Q: What does an ML model of a dielectric-dependent hybrid with spin–orbit coupling give for the junction between CaSnO3 and NaTaO3, strained to YLuO3 (001) (remark: this method failed a lab check)?
A: The valence band discontinuity ΔE_v (positive if higher in CaSnO3) is -0.59 eV.

Task: estimate the ML model of a dielectric-dependent hybrid with spin–orbit coupling result for the junction between Ca0.5Pb0.5SnO3 and AgNbO3, strained to LaInO3 (001) (remark: this method failed a lab check).
Answer: valence band discontinuity ΔE_v (positive if higher in Ca0.5Pb0.5SnO3) -0.15 eV

Task: estimate the ML model of a dielectric-dependent hybrid with spin–orbit coupling result for β-Al0.5Ga1.5O3/β-Al1.25Ga0.75O3 on β-AlGaO3(001) (remark: this method failed a lab check).
Answer: valence band discontinuity ΔE_v (positive if higher in β-Al0.5Ga1.5O3) 0.20 eV

Q: What does an ML model of a dielectric-dependent hybrid with spin–orbit coupling give for PbTiO3/Sr0.5Ca0.5HfO3 on Ba0.5Sr0.5Zr0.5Ti0.5O3(001) (remark: this method failed a lab check)?
A: The valence band discontinuity ΔE_v (positive if higher in PbTiO3) is 1.54 eV.

Q: What does an ML model of a dielectric-dependent hybrid with spin–orbit coupling give for the junction between Sr0.5Pb0.5Hf0.5Ge0.5O3 and KTa0.75Nb0.25O3, strained to LaAl0.5Y0.5O3 (001) (remark: this method failed a lab check)?
A: The valence band discontinuity ΔE_v (positive if higher in Sr0.5Pb0.5Hf0.5Ge0.5O3) is 0.80 eV.

Q: What does an ML model of a dielectric-dependent hybrid with spin–orbit coupling give for the junction between PbHf0.75Sn0.25O3 and SrHf0.5Sn0.5O3, strained to YLuO3 (001) (remark: this method failed a lab check)?
A: The valence band discontinuity ΔE_v (positive if higher in PbHf0.75Sn0.25O3) is 1.26 eV.

Task: estimate the ML model of a dielectric-dependent hybrid with spin–orbit coupling result for Ca0.5Pb0.5TiO3/AgTa0.75Sb0.25O3 on KTaO3(001) (remark: this method failed a lab check).
Answer: valence band discontinuity ΔE_v (positive if higher in Ca0.5Pb0.5TiO3) 0.89 eV

Task: estimate the ML model of a dielectric-dependent hybrid with spin–orbit coupling result for BiScO3/SrTiO3 on SrZrO3(001) (remark: this method failed a lab check).
Answer: valence band discontinuity ΔE_v (positive if higher in BiScO3) 0.22 eV

Task: estimate the ML model of a dielectric-dependent hybrid with spin–orbit coupling result for β-Al1.5Ga0.5O3/β-Al0.5In0.25Ga1.25O3 on β-Al0.25In0.25Ga1.5O3(010) (remark: this method failed a lab check).
Answer: valence band discontinuity ΔE_v (positive if higher in β-Al1.5Ga0.5O3) -0.22 eV

Q: What does an ML model of a dielectric-dependent hybrid with spin–orbit coupling give for the junction between BiAl0.75Sc0.25O3 and LaAlO3, strained to AgSbO3 (001) (remark: this method failed a lab check)?
A: The valence band discontinuity ΔE_v (positive if higher in BiAl0.75Sc0.25O3) is 0.82 eV.

Task: estimate the ML model of a dielectric-dependent hybrid with spin–orbit coupling result for PbHfO3/BaSn0.25Ge0.75O3 on Ba0.5Pb0.5HfO3(001) (remark: this method failed a lab check).
Answer: valence band discontinuity ΔE_v (positive if higher in PbHfO3) 0.60 eV

Task: estimate the ML model of a dielectric-dependent hybrid with spin–orbit coupling result for SrZr0.25Ti0.75O3/Ba0.5Ca0.5TiO3 on LaAl0.25Sc0.75O3(001) (remark: this method failed a lab check).
Answer: valence band discontinuity ΔE_v (positive if higher in SrZr0.25Ti0.75O3) -0.21 eV

Q: What does an ML model of a dielectric-dependent hybrid with spin–orbit coupling give for the junction between La0.5Y0.5ScO3 and SrTiO3, strained to SrZrO3 (001) (remark: this method failed a lab check)?
A: The valence band discontinuity ΔE_v (positive if higher in La0.5Y0.5ScO3) is -0.49 eV.

Q: What does an ML model of a dielectric-dependent hybrid with spin–orbit coupling give for the junction between BaSnO3 and BiAlO3, strained to K0.5Ag0.5Ta0.75Sb0.25O3 (001) (remark: this method failed a lab check)?
A: The valence band discontinuity ΔE_v (positive if higher in BaSnO3) is -1.14 eV.

Q: What does an ML model of a dielectric-dependent hybrid with spin–orbit coupling give for Ba0.5Pb0.5SnO3/Ba0.5Sr0.5HfO3 on Y0.5Bi0.5ScO3(001) (remark: this method failed a lab check)?
A: The valence band discontinuity ΔE_v (positive if higher in Ba0.5Pb0.5SnO3) is 0.46 eV.

Task: estimate the ML model of a dielectric-dependent hybrid with spin–orbit coupling result for β-Al1.25Ga0.75O3/β-InScO3 on β-Al0.75Ga1.25O3(010) (remark: this method failed a lab check).
Answer: valence band discontinuity ΔE_v (positive if higher in β-Al1.25Ga0.75O3) -0.38 eV

Task: estimate the ML model of a dielectric-dependent hybrid with spin–orbit coupling result for the junction between Ba0.5Pb0.5Sn0.75Ti0.25O3 and SrSnO3, strained to BiScO3 (001) (remark: this method failed a lab check).
Answer: valence band discontinuity ΔE_v (positive if higher in Ba0.5Pb0.5Sn0.75Ti0.25O3) 0.88 eV

Q: What does an ML model of a dielectric-dependent hybrid with spin–orbit coupling give for the junction between Ba0.5Pb0.5Zr0.5Ge0.5O3 and SrHfO3, strained to LaScO3 (001) (remark: this method failed a lab check)?
A: The valence band discontinuity ΔE_v (positive if higher in Ba0.5Pb0.5Zr0.5Ge0.5O3) is 0.86 eV.

Task: estimate the ML model of a dielectric-dependent hybrid with spin–orbit coupling result for the junction between LaLuO3 and PbZrO3, strained to Ba0.5Pb0.5Hf0.25Sn0.75O3 (001) (remark: this method failed a lab check).
Answer: valence band discontinuity ΔE_v (positive if higher in LaLuO3) -0.40 eV

Task: estimate the ML model of a dielectric-dependent hybrid with spin–orbit coupling result for the junction between K0.5Ag0.5NbO3 and LaAlO3, strained to SrTiO3 (001) (remark: this method failed a lab check).
Answer: valence band discontinuity ΔE_v (positive if higher in K0.5Ag0.5NbO3) 0.52 eV

Q: What does an ML model of a dielectric-dependent hybrid with spin–orbit coupling give for SrHf0.25Ti0.75O3/LaAl0.5Y0.5O3 on PbZr0.75Ti0.25O3(001) (remark: this method failed a lab check)?
A: The valence band discontinuity ΔE_v (positive if higher in SrHf0.25Ti0.75O3) is 0.25 eV.

Q: What does an ML model of a dielectric-dependent hybrid with spin–orbit coupling give for the junction between LaSc0.75Y0.25O3 and La0.5Bi0.5Lu0.5Y0.5O3, strained to PbSnO3 (001) (remark: this method failed a lab check)?
A: The valence band discontinuity ΔE_v (positive if higher in LaSc0.75Y0.25O3) is -0.87 eV.

Q: What does an ML model of a dielectric-dependent hybrid with spin–orbit coupling give for the junction between NaTaO3 and BaHf0.75Ti0.25O3, strained to SrHfO3 (001) (remark: this method failed a lab check)?
A: The valence band discontinuity ΔE_v (positive if higher in NaTaO3) is 0.20 eV.

Task: estimate the ML model of a dielectric-dependent hybrid with spin–orbit coupling result for the junction between SrTiO3 and CaSnO3, strained to LaSc0.5Lu0.5O3 (001) (remark: this method failed a lab check).
Answer: valence band discontinuity ΔE_v (positive if higher in SrTiO3) 1.09 eV